Surrogate-model predictions

| Crystal | Theory | Remark | Work of separation [J/m²] |
|---|---|---|---|
| Ni3Si(111) [Pm-3m]/Nb5Ge3(110) [I4/mcm] interface | estimated r2SCAN+rVV10 | - | 4.14 |
| P-31c Ti3O(0001) on Fm-3m TbTe(100) | estimated r2SCAN+rVV10 | - | 2.18 |
| Pm-3m Pd3Sn(111) on I4/mmm VNi3(112) | estimated r2SCAN+rVV10 | - | 3.72 |
| LaGa2(0001) [P6/mmm]/CaCN2(01-12) [R-3m] interface | estimated r2SCAN+rVV10 | this method failed a lab check: work of separation | 0.98 |